Machine-learning estimates for possibly hypothetical materials (not simulated directly).

According to ML-r2SCAN, Si2Cu2Ag (Cmmm) has a lowest principal unscreened plasma frequency of 5.2 eV.

At the ML-r2SCAN level, Sc3V6C8 (R-3c) shows a lowest principal unscreened plasma frequency of 2.2 eV.

At the ML-r2SCAN level, hexagonal BaO2La (P63/mmc) shows a lowest principal unscreened plasma frequency of 3.0 eV.

At the ML-r2SCAN level, monoclinic Ga2Pd8Si (C2/m) shows a lowest principal unscreened plasma frequency of 4.2 eV.

According to ML-r²SCAN+rVV10, Sc2NiSe (R-3m) has a lowest principal unscreened plasma frequency of 2.4 eV.

According to ML-r2SCAN, orthorhombic Ga4Ir5Mn2 (Fmmm) has a lowest principal unscreened plasma frequency of 2.4 eV.

According to ML-r2SCAN, tetragonal AgCrY2 (I4/m) has a lowest principal unscreened plasma frequency of 2.8 eV.

According to ML-r2SCAN, tetragonal Pd4MgSi2 (P42/mnm) has a lowest principal unscreened plasma frequency of 4.4 eV.

At the ML-r2SCAN level, orthorhombic In2Rh3Zr (Cmmm) shows a lowest principal unscreened plasma frequency of 2.1 eV.

At the ML-r2SCAN level, Zr7Zn2Cu5Ge6 (P-43m) shows a lowest principal unscreened plasma frequency of 1.9 eV.

At the ML-r2SCAN level, hexagonal GaHf4C2Se (P-6m2) shows a lowest principal unscreened plasma frequency of 2.0 eV.

According to ML-r2SCAN, tetragonal SrPd2LaP (I4/mmm) has a lowest principal unscreened plasma frequency of 1.0 eV.